README: all listed values are machine-learned estimates of what the stated method would give and should not be cited as calculations or measurements. Some random noise has been added.

Applied to an extra Sc atom between lattice sites at the buried interface of Mg-covered SiGe(001) (remark: an idealized interface), ML-estimated DFT (r2SCAN) gives the interface segregation energy (referenced to the dopant inside the semiconductor, negative if the best interface site attracts it) as -2.3 eV.
Method: ML-estimated hybrid DFT (HSE06); property: association energy (positive means attraction) for neutral defects; structure: a B monovacancy adjacent to In incorporated on the B sublattice (V_{B}–In_{B}) in cubic boron arsenide; value: 1.8 eV.
The relaxed work of adhesion that ML-estimated DFT (r2SCAN) assigns to an overlayer of Ru(0001) on C-terminated W₂C(110) with 10.0 atoms/nm² of F at the buried interface (remark: not checked against measurements) is 0.53 J/m².
What does ML-estimated DFT (r2SCAN) give for the best-site segregation energy (interface minus semiconductor interior) of the CoSi/Ge(001) heterointerface hosting a single B atom replacing Ge (remark: an idealized interface)? -0.42 eV.
The ML-estimated hybrid DFT (HSE06) functional places the pair binding energy (neutral pair from neutral constituents, > 0 is attractive) for a defect pair of a Zn-for-Ti substitution and the Ti self-interstitial ($\mathrm{Zn_{Ti}}$–$\mathrm{Ti_{i}}$) in rutile titanium dioxide at 4.8 eV.
The ML-estimated hybrid DFT (HSE06) result for the binding energy Eb for neutral defects (positive = bound) of Cr on Si's site next to Hf on Si's site in zinc-blende SiGe (F-43m, an ordered alloy) is 0.7 eV.
Result for the Au(001)/TiSi(110) interface after the addition of S at a dose of 1.1e15 cm^-2 (remark: not checked against measurements), ML-estimated DFT (r2SCAN) level, relaxed adhesion energy (work per area to split the interface, minimized over which surface keeps the impurity): 0.30 J/m².
With the ML-estimated hybrid DFT (HSE06) functional, the E_b (positive if bound) for neutral defects for the C(Sb)-F(i) complex in gallium antimonide-I works out to 0.9 eV.
